Neural-network predictions for possibly hypothetical materials (not first-principles results)

a-As-Ge (50 at.% Ge, balance As) was studied in ML-r²SCAN+D3 (remark: a learned potential made the glass), where its ΔEf equals -0.08 eV atom⁻¹. a-Ga0.58Y0.42Ox was studied in ML-DFT-r2SCAN (remark: a learned potential made the glass), where its ΔEf equals -2.84 eV atom⁻¹. Within ML-r²SCAN+D3, a-Se0.53Si0.24Sb0.16Te0.07 (remark: a learned potential made the glass) is found to have a ΔEf of -0.27 eV atom⁻¹. a-S0.76Ge0.19Te0.05 was studied in ML-r²SCAN+D3 (remark: a learned potential made the glass), where its ΔEf equals -0.11 eV atom⁻¹. Within ML-DFT-r2SCAN, amorphous silicon titanium lanthanum oxynitride (Si0.6Ti0.28La0.12O1.663N0.185) (remark: a learned potential made the glass) is found to have a ΔEf of -2.85 eV atom⁻¹. Within ML-DFT-r2SCAN, amorphous Sr42Si33Ta25 oxynitride with 37% N (remark: a learned potential made the glass) is found to have a ΔEf of -2.38 eV atom⁻¹. Within ML-r²SCAN+D3, a-Te0.52Se0.39Si0.09 (remark: a learned potential made the glass) is found to have a ΔEf of -0.01 eV atom⁻¹. Within ML-DFT-r2SCAN, amorphous silicon aluminum oxynitride (Si0.58Al0.42O1.608N0.121) (remark: a learned potential made the glass) is found to have a ΔEf of -2.82 eV atom⁻¹. a-Si0.73Al0.27O1.87 was studied in ML-DFT-r2SCAN (remark: a learned potential made the glass), where its ΔEf equals -2.94 eV atom⁻¹. Within ML-r²SCAN+D3, a-Se0.62Sb0.3Si0.08 (remark: a learned potential made the glass) is found to have a ΔEf of -0.24 eV atom⁻¹. Within ML-DFT-r2SCAN, amorphous Si80Ta20 oxynitride with 24% N (remark: a learned potential made the glass) is found to have a ΔEf of -2.37 eV atom⁻¹. Within ML-DFT-r2SCAN, a-Si0.72Ta0.28O2.14 (remark: a learned potential made the glass) is found to have a ΔEf of -2.92 eV atom⁻¹. a-Se0.49Si0.45Ga0.06 was studied in ML-r²SCAN+D3 (remark: a learned potential made the glass), where its ΔEf equals -0.29 eV atom⁻¹. Within ML-DFT-r2SCAN, amorphous As81Ti11Al8 oxynitride with 12% N (remark: a learned potential made the glass) is found to have a ΔEf of -1.89 eV atom⁻¹. amorphous silicon strontium oxynitride (Si0.88Sr0.12O1.438N0.295) was studied in ML-DFT-r2SCAN (remark: a learned potential made the glass), where its ΔEf equals -2.59 eV atom⁻¹. amorphous Ge52Y48 oxynitride with 32% N was studied in ML-DFT-r2SCAN (remark: a learned potential made the glass), where its ΔEf equals -2.31 eV atom⁻¹. amorphous silicon magnesium aluminum scandium oxynitride (Si0.35Mg0.31Al0.27Sc0.07O0.824N0.464) was studied in ML-DFT-r2SCAN (remark: a learned potential made the glass), where its ΔEf equals -2.31 eV atom⁻¹. Within ML-r²SCAN+D3, a-Se0.4As0.36Al0.2Te0.04 (remark: a learned potential made the glass) is found to have a ΔEf of -0.37 eV atom⁻¹. Within ML-r²SCAN+D3, amorphous Sb12Ge10Se68S10 (remark: a learned potential made the glass) is found to have a ΔEf of -0.07 eV atom⁻¹. amorphous As29S71 was studied in ML-r²SCAN+D3 (remark: a learned potential made the glass), where its ΔEf equals -0.01 eV atom⁻¹. a-Ti0.51Si0.3Sr0.19O1.81 was studied in ML-DFT-r2SCAN (remark: a learned potential made the glass), where its ΔEf equals -3.08 eV atom⁻¹. a-La0.44Si0.34Sr0.22O1.56 was studied in ML-DFT-r2SCAN (remark: a learned potential made the glass), where its ΔEf equals -3.40 eV atom⁻¹. a-Se0.74Ga0.26 was studied in ML-r²SCAN+D3 (remark: a learned potential made the glass), where its ΔEf equals -0.31 eV atom⁻¹. amorphous S93Al7 oxynitride with 35% N was studied in ML-DFT-r2SCAN (remark: a learned potential made the glass), where its ΔEf equals -1.50 eV atom⁻¹. Within ML-r²SCAN+D3, amorphous As31Sb40S19Ge10 (remark: a learned potential made the glass) is found to have a ΔEf of 0.00 eV atom⁻¹. Within ML-DFT-r2SCAN, amorphous Y42Si33Sr25 oxide (remark: a learned potential made the glass) is found to have a ΔEf of -3.42 eV atom⁻¹. Within ML-r²SCAN+D3, a-Te0.59Ge0.21Sb0.2 (remark: a learned potential made the glass) is found to have a ΔEf of 0.02 eV atom⁻¹. a-Si0.45Al0.29Ta0.13Y0.13O1.86 was studied in ML-DFT-r2SCAN (remark: a learned potential made the glass), where its ΔEf equals -3.08 eV atom⁻¹. Within ML-r²SCAN+D3, a-Se0.44S0.3As0.26 (remark: a learned potential made the glass) is found to have a ΔEf of 0.01 eV atom⁻¹. Within ML-DFT-r2SCAN, amorphous Al40La33Pt21Sc6 oxide (remark: a learned potential made the glass) is found to have a ΔEf of -2.98 eV atom⁻¹. Within ML-DFT-r2SCAN, amorphous Si91Ta9 oxynitride with 20% N (remark: a learned potential made the glass) is found to have a ΔEf of -2.45 eV atom⁻¹. amorphous Si94Sc6 oxynitride with 13% N was studied in ML-DFT-r2SCAN (remark: a learned potential made the glass), where its ΔEf equals -2.66 eV atom⁻¹.